# Predictions of a model fitted to DFT for real and hypothetical materials (not first-principles results)

Fd-3m SrPd2(111) on P42/nmc HfO2(101) | ML-r2SCAN+rVV10 (remark: this method failed a lab check) | work of separation: 1.19 J/m²
P6_3/mmc AuSn (10-11)/P4/mmm FePt (001) interface | ML-r2SCAN+rVV10 (remark: this method failed a lab check) | work of separation: 3.11 J/m²
I4/mcm CuAl2 (101)/F-43m BP (111)B interface | ML-r2SCAN+rVV10 (remark: this method failed a lab check) | work of separation: 2.27 J/m²
Fm-3m HoAs (100)/Cmcm LaRh (111) interface | ML-r2SCAN+rVV10 (remark: this method failed a lab check) | work of separation: 1.63 J/m²
Pbca HfO2 (010)/P6_3/mmc WSe2 (0001) interface | ML-r2SCAN+rVV10 (remark: this method failed a lab check) | work of separation: 0.38 J/m²
Fm-3m LiCl (100)/P3_221 GeO2 (01-11) interface | ML-r2SCAN+rVV10 (remark: this method failed a lab check) | work of separation: 0.56 J/m²
P63/mmc ZrNi3(10-10) on R-3m Bi2GeTe4(0001) | ML-r2SCAN+rVV10 (remark: this method failed a lab check) | work of separation: 2.02 J/m²
Fm-3m Pd(110) on R-3m Bi2Te3(0001) | ML-r2SCAN+rVV10 (remark: this method failed a lab check) | work of separation: 2.19 J/m²
I4/mmm NbPd3 (112)/P6_3/mmc MoS2 (0001) interface | ML-r2SCAN+rVV10 (remark: this method failed a lab check) | work of separation: 1.27 J/m²
I4/m Ti4O5 (100)/R-3m RbSmO2 (0001) interface | ML-r2SCAN+rVV10 (remark: this method failed a lab check) | work of separation: 0.28 J/m²
Pnna BiNbO4(110) on I-42d CdSiAs2(110) | ML-r2SCAN+rVV10 (remark: this method failed a lab check) | work of separation: 0.97 J/m²
Ccce AuSn4 (010)/P4/mmm MnGa (001) interface | ML-r2SCAN+rVV10 (remark: this method failed a lab check) | work of separation: 2.37 J/m²
Fm-3m YSe(100) on P21/m ZrSe3(001) | ML-r2SCAN+rVV10 (remark: this method failed a lab check) | work of separation: 1.46 J/m²
Fm-3m Cs2TeBr6 (111)/Pn-3m Cu2O (111) interface | ML-r2SCAN+rVV10 (remark: this method failed a lab check) | work of separation: 0.58 J/m²
Pm-3m Pd3Sn (111)/P4_2/mnm MgF2 (110) interface, fit 3 | ML-r2SCAN+rVV10 (remark: this method failed a lab check) | work of separation: 0.48 J/m²
Fm-3m Co2FeAl(100) on P42/mnm NiF2(100) | ML-r2SCAN+rVV10 (remark: this method failed a lab check) | work of separation: 1.48 J/m²
P6_3/mmc Ti2InN (0001)/R-3m Bi (0001) interface | ML-r2SCAN+rVV10 (remark: this method failed a lab check) | work of separation: 1.91 J/m²
Fm-3m Pt (100)/Fm-3m LaSb (100) interface | ML-r2SCAN+rVV10 (remark: this method failed a lab check) | work of separation: 3.11 J/m²
Fm-3m NdS (100)/R-3m B6O (01-12) interface | ML-r2SCAN+rVV10 (remark: this method failed a lab check) | work of separation: 2.18 J/m²
Fm-3m CoSi2 (110)/Pnma GeS (100) interface | ML-r2SCAN+rVV10 (remark: this method failed a lab check) | work of separation: 0.99 J/m²
Fm-3m PbS (100)/P-42m AgIn5Se8 (001) interface | ML-r2SCAN+rVV10 (remark: this method failed a lab check) | work of separation: 0.47 J/m²
Im-3m Na (110)/P-1 HfZrO4 (001) [baddeleyite (001)] interface | ML-r2SCAN+rVV10 (remark: this method failed a lab check) | work of separation: 0.86 J/m²
P6/mmm SrAg5 (0001)/I4/mmm Bi2O2Se (112) interface, fit 2 | ML-r2SCAN+rVV10 (remark: this method failed a lab check) | work of separation: 1.18 J/m²
P-3m1 HfS2 (0001)/P6_3/mmc NiSb (10-10) interface | ML-r2SCAN+rVV10 (remark: this method failed a lab check) | work of separation: 0.29 J/m²
R-3m KPrS2 (10-14)/Fm-3m CaF2 (110) interface | ML-r2SCAN+rVV10 (remark: this method failed a lab check) | work of separation: 0.76 J/m²
P6_3/mmc V2AlC (0001)/P4_2/mbc SeO2 (100) interface | ML-r2SCAN+rVV10 (remark: this method failed a lab check) | work of separation: 5.37 J/m²
P-62m CaAgP (10-10)/Fd-3m Si (100) interface | ML-r2SCAN+rVV10 (remark: this method failed a lab check) | work of separation: 2.11 J/m²
Fm-3m Pt(110) on Pmc21 ScAlN2(010) [wurtzite (10-10)] | ML-r2SCAN+rVV10 (remark: this method failed a lab check) | work of separation: 3.12 J/m²
Cmce Ga (001)/I-43m Pd16S7 (110) interface | ML-r2SCAN+rVV10 (remark: this method failed a lab check) | work of separation: 2.82 J/m²
R-3 Ba2BiSbO6(10-14) on Pmmn CuTe(001) | ML-r2SCAN+rVV10 (remark: this method failed a lab check) | work of separation: 0.32 J/m²
Fm-3m TiN (100)/Fm-3m ScB12 (110) interface | ML-r2SCAN+rVV10 (remark: this method failed a lab check) | work of separation: 2.28 J/m²
P6_3/mmc SrIn2P2 (10-10)/Pm-3m KZnF3 (110) interface | ML-r2SCAN+rVV10 (remark: this method failed a lab check) | work of separation: 0.55 J/m²